Y7Al7SnRh in Pbam was studied in ML-r2SCAN, where its plasmonic quality −ε1/ε2 at 633 nm equals 0.04.